- CuPtWO6 (space group C2/c): ML-HSE06 high-frequency dielectric constant 6.06
- Hf2N2Te (space group P6_3/mmc, No. 194): ML-HSE06 high-frequency dielectric constant 9.2
- WTiTeO8 (space group C2, No. 5): ML-r2SCAN optical dielectric constant calculated with r2SCAN 5.03
- BaB2Te6 (space group Cmce): ML-r2SCAN high-frequency dielectric constant 7.70
- RbUF5 (space group P21/c): ML-HSE06 high-frequency dielectric constant 2.31
- MnZn2GeO6 (space group C2/c, No. 15): ML-HSE06 high-frequency dielectric constant 4.61
- TaSb2P3O3 (space group Cc, No. 9): ML-r2SCAN optical dielectric constant calculated with r2SCAN 10.3
- S4H6BCrF5N2 (space group C2/c, No. 15): ML-r²SCAN+rVV10 and HSE06 high-frequency dielectric constant 3.21
- Hf6Li2O13 (space group P4/mcc, No. 124): ML-r²SCANh high-frequency dielectric constant 3.96
- Al5Sc3O12 (space group Ia-3d, No. 230): ML-HSE06 high-frequency dielectric constant 3.48
- C13H7Cl2FO2 (space group P2_1, No. 4): ML-HSE06 high-frequency dielectric constant 2.93
- BiCa4LiTe2O12 (space group P4/mmm, No. 123): ML-r²SCAN+U high-frequency dielectric constant 4.02
- Sr2La2SeO7 (space group C2/m): ML-r2SCAN optical dielectric constant calculated with r2SCAN 4.20
- SmO2H2Cl (space group Pnma, No. 62): ML-r2SCAN optical dielectric constant calculated with r2SCAN 3.31
- AcB3H12 (space group Fm-3c, No. 226): ML-HSE06 high-frequency dielectric constant 2.58
- Ag2GeO3 (space group P2_12_12_1, No. 19): ML-HSE06 high-frequency dielectric constant 4.38